Formula; Space group; Functional; Birefringence at long wavelengths
N11H8O4; P-1; ML-r²SCAN+rVV10 shifted to the HSE06 gap; 0.56
CrTaO4; Cmmm; ML-r²SCAN+U shifted to the HSE06 gap; 0.195
GaKOSe; Pmc2_1; ML-r²SCAN shifted to the HSE06 gap; 0.237
CsAg2CrCl6; R3; ML-r²SCAN+U+rVV10 shifted to the HSE06 gap; 0.0113
RbKAs3; Fmmm; ML-r²SCAN+rVV10 shifted to the HSE06 gap; 0.98
potassium carbonate; C2; ML-r²SCAN shifted to the HSE06 gap; 0.114
Al3LaTe6; P2_1/c; ML-r²SCAN+rVV10 shifted to the HSE06 gap; 0.089
Mn3Zr2HfS9; P-3m1; ML-r²SCAN shifted to the HSE06 gap; 0.041
Ti3H9Br2CuNO2; P2_1/c; ML-r²SCAN+rVV10 shifted to the HSE06 gap; 0.132
C8H7AgFCsO; Cc; ML-r²SCAN+rVV10 shifted to the HSE06 gap; 0.118
K4Mo2O6S2·3H2O; C2/c; ML-r²SCAN shifted to the HSE06 gap + spin-orbit coupling; 0.074
W2Sc2Se2O13; P-1; ML-r²SCAN shifted to the HSE06 gap; 0.115